Sn6H10O5 (P21) by ML-HSE => estimated band gap 2.9 eV
P6/mmm AlB2(10-12) on Cc Cu2SnS3(010) by ML-r²SCAN+rVV10 (remark: this method failed a lab check) => work of separation 1.7 J/m²
BaIn2Se4 (Cccm), (011) surface by ML-r²SCAN+rVV10 => surface energy 0.4 J/m²
Y(0001)/Mo₂C(111) by ML-r²SCAN+rVV10 (remark: this method failed a lab check) => work of separation 3.5 J/m²
In0.1875Al0.8125As0.25Sb0.75/AlSb on In0.25Al0.75As(001) by ML-HSE06+SOC (remark: this method failed a lab check) => electron barrier from the first layer into the second -0.1 eV
Li solute in Cu at 450 K by ML-r²SCAN => free energy of segregation to grain boundaries -0.3 eV
amorphous (SiO₂)₀.₉₃(MgO)₀.₀₇ by ML-r²SCAN (remark: a learned potential made the glass) => formation energy -2.9 eV/atom
Li₆NbCdPd₃W₈ (#12) by ML-r²SCAN => shear modulus 53 GPa
SrGa₄Ge₂O₁₃ (#8) by ML-r²SCAN => shear modulus 43 GPa
Pt₂Ge(101̄1) contact on CdZnTe₂(100) [zincblende (110)] by ML-r²SCAN+rVV10 with HSE06 band edges (remark: this method failed a lab check) => electron barrier 0.8 eV
In₀.₅₆₂₅Al₀.₄₃₇₅As₀.₁₈₇₅P₀.₈₁₂₅/Zn₀.₅₆₂₅Mg₀.₄₃₇₅S₀.₇₅Se₀.₂₅ (substrate: GaAs(001)) by ML-HSE06+SOC (remark: this method failed a lab check) => hole barrier from the first layer into the second 1.2 eV
Zn₃GaPTe₃ (#160), carriers: both by ML-HSE06 with spin-orbit coupling where it matters, averaged at 300 K => mean hole mass in HSE06 0.4 mₑ